Surrogate-model predictions

Task: estimate the ML-estimated r2SCAN+rVV10 result for cubic SrTl(110) on top of cubic SiC2N4(110) (remark: this method failed a lab check: work of separation).
Answer: interface separation energy 0.8 J m-2

Q: What does ML-estimated r2SCAN+rVV10 give for tetragonal ZrSiSe(001) on top of cubic RuAl(111)?
A: The interface separation energy is 2 J m-2.

Task: estimate the ML-estimated r2SCAN+rVV10 result for R-3c Ni3C(01-12) on Im-3m Nb(110).
Answer: interface separation energy 4.5 J m-2

Q: What does ML-estimated r2SCAN+rVV10 give for hexagonal Mg(10-11) on top of cubic ZrOS(110) (remark: this method failed a lab check: work of separation)?
A: The interface separation energy is 1.1 J m-2.

Task: estimate the ML-estimated r2SCAN+rVV10 result for chalcopyrite AgInTe2(110) on top of rhombohedral MnTiO3(10-14).
Answer: interface separation energy 0.5 J m-2

Q: What does ML-estimated r2SCAN+rVV10 give for 1T-PtTe2(0001) on top of hexagonal Pd2Ge(10-10)?
A: The interface separation energy is 1.5 J m-2.

Task: estimate the ML-estimated r2SCAN+rVV10 result for K(110) on MgWO4(010) (wolframite structure) (remark: this method failed a lab check: a work of adhesion's change between two substrates).
Answer: work of interfacial separation per unit area 0.6 J m-2

Q: What does ML-estimated r2SCAN+rVV10 give for Fm-3m Ir(100) on Fm-3m BaF2(110) (remark: this method failed a lab check: work of separation)?
A: The interface separation energy is 0.5 J m-2.

Task: estimate the ML-estimated r2SCAN+rVV10 result for P4/mmm TiAl(001) on Fm-3m RbCl(100) (remark: this method failed a lab check: work of separation).
Answer: interface separation energy 0.3 J m-2

Task: estimate the ML-estimated r2SCAN+rVV10 result for I4/mcm Ta2B(001) on P4/nmm AcOCl(001) (remark: this method failed a lab check: work of separation).
Answer: interface separation energy 0.9 J m-2

Task: estimate the ML-estimated r2SCAN+rVV10 result for tetragonal Pd4Se(100) on top of cubic SrO(100) (remark: this method failed a lab check: work of separation).
Answer: interface separation energy 1.3 J m-2

Task: estimate the ML-estimated r2SCAN+rVV10 result for orthorhombic Nb3B4(001) on top of pyrite-type PdSb2(110).
Answer: interface separation energy 3.3 J m-2

Task: estimate the ML-estimated r2SCAN+rVV10 result for tetragonal Pt3Ge(211) on top of C40 NbGe2(10-11).
Answer: interface separation energy 3.2 J m-2

Q: What does ML-estimated r2SCAN+rVV10 give for hexagonal Cr2AlC(0001) on top of hexagonal NbSe2(0001)?
A: The interface separation energy is 2.7 J m-2.

Task: estimate the ML-estimated r2SCAN+rVV10 result for tetragonal MoSi2(101) on top of β′-TaRu(101).
Answer: interface separation energy 4.4 J m-2

Task: estimate the ML-estimated r2SCAN+rVV10 result for K(110) deposited on β-gallia-type Al2O3(100) (remark: this method failed a lab check: a work of adhesion's change between two substrates).
Answer: work of interfacial separation per unit area 0.4 J m-2

Task: estimate the ML-estimated r2SCAN+rVV10 result for hexagonal K3Sb(0001) on top of trigonal BaMg2Sb2(0001).
Answer: interface separation energy 0.6 J m-2

Q: What does ML-estimated r2SCAN+rVV10 give for Pm-3m LuPd(110) on Fd-3m Ge(110) (remark: this method failed a lab check: work of separation)?
A: The interface separation energy is 2.4 J m-2.

Q: What does ML-estimated r2SCAN+rVV10 give for tetragonal Mo5Ge3(110) on top of Chevrel-phase Mo3Te4(10-11)?
A: The interface separation energy is 1.9 J m-2.

Q: What does ML-estimated r2SCAN+rVV10 give for Pnma TiB(001) on I4/mmm Sr4P2O(001) (remark: this method failed a lab check: work of separation)?
A: The interface separation energy is 1.7 J m-2.

Q: What does ML-estimated r2SCAN+rVV10 give for tetragonal TiGa3(001) on top of hexagonal Hf(10-10)?
A: The interface separation energy is 3.7 J m-2.

Q: What does ML-estimated r2SCAN+rVV10 give for Ca(111) deposited on Zr-terminated SrZrO3(010) (remark: this method failed a lab check: a work of adhesion's change between two substrates)?
A: The work of interfacial separation per unit area is 1.2 J m-2.

Task: estimate the ML-estimated r2SCAN+rVV10 result for orthorhombic BaZnF4(010) on top of orthorhombic PbBi2S4(001).
Answer: interface separation energy 0.3 J m-2

Task: estimate the ML-estimated r2SCAN+rVV10 result for cubic ScAl3(110) on top of tetragonal ZnGeAs2(101) (remark: this method failed a lab check: work of separation).
Answer: interface separation energy 1.6 J m-2